Predictions of a model fitted to DFT:

[ML-HSE06 hybrid DFT] amorphous As36Sb27Se37 (remark: a learned potential made the glass): predicted electronic gap not counting tail states = 1.66 eV
[ML-r2SCAN+rVV10 with HSE06 band edges] ZrTe2/monolayer MoS2 (remark: this method failed a lab check): n-type Schottky barrier height = 0.82 eV
[ML-r2SCAN with HSE06 band edges] TiB2 on a 4H-SiC(0001) substrate (remark: this method failed a lab check): n-type Schottky barrier height = 0.88 eV
[ML-r2SCAN meta-GGA] a-HfO2–CdZn interface, interfacial oxygen 7 nm⁻² (remark: a learned potential made the glass): ideal work of separation with unrelaxed surfaces = 3.50 J/m²
[ML-r2SCAN+rVV10 with HSE06 band edges] CsCl-type NdZn(100) on top of orthorhombic Gd3NbO7(010) (remark: this method failed a lab check; 4f levels left out): n-type Schottky barrier height = 0.53 eV
[ML-r2SCAN with HSE06 band edges] cubic RuGe (#198), B substituting for Ge, optimal growth conditions for forming the defect (remark: further charges may be stable): defect formation energy with EF halfway between the VBM and CBM = 1.31 eV
[ML-r2SCAN meta-GGA] TlGeNiAl (P-1): resistivity ρ at 300 K = 29.8 μΩ-cm
[ML-r2SCAN meta-GGA] crystalline CdW on amorphous Al2O3 (remark: a learned potential made the glass): ideal work of separation with unrelaxed surfaces = 1.59 J/m²
[ML-r2SCAN with HSE06 band edges] YTe on a Si(111) substrate, with segregated F (remark: this method failed a lab check): n-type Schottky barrier height = 0.46 eV
[ML-r2SCAN meta-GGA] orthorhombic FeSi2 (#63), Fe–Si antisite pair, charge: 0: formation energy of a pair of neighbouring anti-site defects = 3.53 eV
[ML-r2SCAN+U, with HSE06's ε∞] orthorhombic ZnMn2O5 (#62): ε(0) = 13.6
[ML-r2SCAN+rVV10 with HSE06 band edges] I41/amd ZrSiO4(110) on C2/m Ga2Ge2O7(110): barrier height for holes going from ZrSiO4 to Ga2Ge2O7 = -0.20 eV
[ML-r2SCAN meta-GGA] InGa5N4 (C2/m): ΔHf = -0.28 eV per atom
[ML-r2SCAN meta-GGA] Dy5O6 (C2/m), (10-1) surface: work function Φ = 2.47 eV
[ML-r2SCAN meta-GGA] YAg5BAuS6 (I4/mcm): effective mass of holes = 0.75 m_0
[ML-r2SCAN+rVV10] amorphous Ta2O5–TiO2–SrO (29.9 mol% Ta2O5, 48.1 mol% TiO2, 22.1 mol% SrO) (remark: a learned potential made the glass): energy of formation = -3.20 eV per atom
[ML-r2SCAN meta-GGA] trigonal Zn2Ni2Ge (#164): predicted bandgap = 0.00 eV
[ML-r2SCAN with HSE06's shift] amorphous Zr38Se33Te29 (remark: a learned potential made the glass; this method failed a lab check): predicted optical band gap (Tauc) = 1.65 eV
[ML-r2SCAN+rVV10] orthorhombic AsHS2 (#33), H–As antisite pair, charge: 0: formation energy of a pair of neighbouring anti-site defects = 1.55 eV
[ML-r2SCAN+rVV10] double-layer CrAgSb2S6 (remark: this method failed a lab check): W_sep = 0.340 J/m²
[an ML model of a dielectric-dependent hybrid + SOC] β-(Al0.625Ga0.375)2O3/β-Al0.75In0.25GaO3 interface grown on β-In0.25Ga1.75O3(010) (remark: this method failed a lab check): barrier height for holes going from β-Al1.25Ga0.75O3 to β-Al0.75In0.25GaO3 = -0.06 eV
[ML-r2SCAN+rVV10] orthorhombic Sn2AuSb(101) slab (#59): specific surface energy = 0.65 J/m²
[ML-r2SCAN meta-GGA] C12H15NO6 (P21): ε(0) = 3.99
[ML-r2SCAN meta-GGA] Sr2NiGa3 (Pmm2), neutral Sr vacancy, Sr-rich: energy of formation = 2.99 eV
[ML-r2SCAN meta-GGA] LaTiSbO6 (P-31c): effective mass of electrons = 1.74 m_0
[ML-r2SCAN meta-GGA] CaMn2AgSe6 (C222): predicted bandgap = 0.00 eV
[ML-r2SCAN meta-GGA] tetragonal V3NbO10 (#75), neutral O monovacancy, O-rich: energy of formation = 1.81 eV
[ML-r2SCAN meta-GGA] rhombohedral AlNaSbH (#166): effective mass of electrons = 0.36 m_0
[ML-r2SCAN+rVV10 with HSE06 band edges] MoTe2 (P63/mmc), Mo vacancy, in the growth that favours it most (remark: further charges may be stable): defect formation energy with EF halfway between the VBM and CBM = 2.90 eV
[ML-r2SCAN meta-GGA] orthorhombic ZrScSrN3 (#44): bulk modulus B = 156 GPa
[ML-r2SCAN meta-GGA] RbMg3BeTlS6 (C2/c): predicted bandgap = 1.64 eV
[ML-r2SCAN meta-GGA] monoclinic Zr4TiMnSi4Pt3 (#12): plasma energy ħω_p = 1.80 eV